Neural-network predictions for materials that may not exist (not first-principles results).

We ran ML-HSE06 with spin–orbit coupling on AlAs/Si0.84375Ge0.15625 on GaAs(001) (remark: this method failed a lab check) and found that its hole barrier from the first layer into the second is -0.58 eV.

We ran ML-r2SCAN on Bi6TiO8(PO4)2 (C2) and found that its formation energy is -1.96 eV/atom.

We ran ML-r2SCAN+rVV10 with HSE06 band edges on a Te vacancy defect (Vac_Te) in GeSb2Te4 (R-3m, no. 166) (growth conditions most conducive to defect formation) (remark: further charges may be stable) and found that its formation energy with Fermi level in mid gap is 1.35 eV.

When InScRb2O4 (P-3m1, no. 164) is calculated with ML-HSE06, the electronic permittivity is 3.59.

When In0.5Al0.5P/Al0.375Ga0.625As on In0.875Al0.125P(001) is calculated with ML-HSE06 with spin–orbit coupling (remark: this method failed a lab check), the hole barrier from the first layer into the second is -0.54 eV.

We ran ML-r2SCAN on amorphous Al58Cu27Au15 (remark: a learned potential made the glass; the modulus is about 15% above a fully relaxed glass's) and found that its Young's modulus is 102 GPa.

When the ThO2(110)/tetragonal ZrO2(001) interface is calculated with ML-r2SCAN+rVV10 (remark: this method failed a lab check), the work of separation is 1.63 J/m².

We ran ML-r2SCAN on ZnTi3 (I4/mmm, no. 139) and found that its predicted band gap is 0.00 eV.

We ran ML-evGW0 on Mn3Li6Sr2Rb2Cl18 (P4/mmm, no. 123) and found that its predicted band gap is 6.95 eV.

When OPd4Be (P-6m2, no. 187) is calculated with ML-r2SCAN, the resistivity at 300 K is 18.8 μΩ cm.

We ran ML-r2SCAN on Au2AlCu3 (R-3m) and found that its plasma frequency is 6.86 eV.

We ran ML-r2SCAN+rVV10 on ZrLiSe2 (P-3m1, no. 164) and found that its formation energy is -1.56 eV/atom.

We ran ML-r2SCAN+rVV10 with HSE06 band edges on RuO2(100)/Bi4Ge3O12(110) (remark: this method failed a lab check) and found that its electron barrier is 2.49 eV.

We ran ML-r2SCAN on IrNi3La2 (R-3m, no. 166) and found that its formation energy is -0.41 eV/atom.

We ran ML-HSE06 on the (2-1-13) surface of Cs2Li2GeO4 (R3) (from the bulk band edges) and found that its ionization potential is 4.82 eV.

When V3Ti on amorphous Al2O3 with 4.5 O/nm² between them is calculated with ML-r2SCAN (remark: a learned potential made the glass), the unrelaxed work of separation is 2.58 J/m².

When the CdBr2(0001) [4H polytype]/SnSe2(0001) heterojunction is calculated with ML-r2SCAN+rVV10 with HSE06 band edges, the valence offset (film less substrate) is -1.44 eV.

We ran ML-r2SCAN on Rh6Sr2P5 (I4/mmm, no. 139) and found that its predicted band gap is 0.00 eV.

We ran ML-PBEsol on WVTa2 (Fm-3m, no. 225) and found that its resistivity at 300 K is 27.2 μΩ cm.

We ran ML-r2SCAN on a (310)-oriented Sn10Ir4Y5 surface (P4/mbm, no. 127) and found that its surface energy is 1.14 J/m2.

When AgCuPdO4 (Imma) is calculated with ML-r2SCAN, the shear modulus is 31.5 GPa.

When LaSn3IO24Se7 (P1, no. 1) is calculated with ML-HSE06, the formation energy is -1.07 eV/atom.

We ran ML-r2SCAN on Sr4Ta3O14P (P1, no. 1) and found that its hole mass is 3.9 m_e.

When monolayer GaS on Al(100) is calculated with ML-r2SCAN+rVV10, the unrelaxed work of separation is 0.27 J/m².

When Ga–Ge–Sb–Te–Se glass (10 at.% Ga, 25 at.% Ge, 33 at.% Sb, 27 at.% Te and 5 at.% Se) is calculated with ML-r2SCAN+D3 (remark: a learned potential made the glass), the formation energy is -0.03 eV/atom.

We ran ML-r2SCAN on GaCu15La16Sb32 (I-42m, no. 121) and found that its bulk modulus is 69 GPa.

When a Gd substitutional on Na (Gd_Na) in ordered Na0.75Li0.25NbO3 (P1, no. 1) is calculated with ML-r2SCAN with HSE06 band edges (remark: further charges may be stable; 4f levels left out), the transition level above valence band (0/-1) is 4.13 eV.

We ran ML-r2SCAN+rVV10 on ordered Sn0.5Si0.5AuSe2 (Ibam, no. 72) and found that its shear modulus is 9.5 GPa.

When a single ruthenium impurity atom in Ir (Fm-3m, no. 225) is calculated with ML-r2SCAN, the heat of solution from its element is -0.16 eV.

We ran ML-r2SCAN on PaLaO4 (P2_1/c, no. 14) and found that its hole mass is 1.82 m_e.

When Mo9InSe14O6 (P-3m1, no. 164) is calculated with ML-HSE06, the predicted band gap is 0.52 eV.

We ran ML-r2SCAN on a (001)-oriented Mg4LiAs3 surface (P4/mmm, no. 123) and found that its ionization potential is 4.07 eV.